Approximate values from a learned model (not first-principles results)

When the MgS/In0.25Al0.3125Ga0.4375As0.75P0.25 heterojunction, strained to Al0.3125Ga0.6875As (001) is calculated with ML-HSE06 with spin–orbit coupling (remark: this method failed a lab check), the VBM of the first layer relative to the second layer is -2.34 eV.
We ran ML-r²SCAN with HSE06 band edges on NbCr2/diamond(110) (remark: this method failed a lab check) and found that its Schottky barrier Φn is 4.22 eV.
When Fe3Si/CdZnTe2(110) is calculated with ML-r²SCAN with HSE06 band edges (remark: this method failed a lab check), the Schottky barrier Φn is 0.49 eV.
We ran ML-r²SCAN on a (010) slab of Mg-Zn-In compound MgZn2In (Amm2, orthorhombic) and found that its work function Φ is 4.11 eV.
When Ba on Se's site in CsAs2Se3 (Pnma) (in the growth that favours it most) is calculated with ML-r²SCAN+rVV10 with HSE06 band edges (remark: further charges may be stable), the defect formation energy with EF halfway between the VBM and CBM is 2.66 eV.
We ran ML-r²SCAN+rVV10 with HSE06 band edges on Ti(0001) on Li2O(111) (antifluorite structure) and found that its Schottky barrier Φn is 3.52 eV.
When Sr4ScZn2InCu12 (P31m, trigonal) is calculated with ML-r²SCAN, the intraband plasma frequency is 3.73 eV.
When a-Si0.81Nb0.08B0.07Ba0.04OxNy (N/(N+O) = 0.22) is calculated with ML-r²SCAN+rVV10 (remark: a learned potential made the glass), the dens. is 2.78 g/cm^3.